Surrogate-model predictions:

Formula; Symmetry; Functional; Estimated band gap [eV]
BaHgO2; R-3m; ML-HSE06+D3; 3.95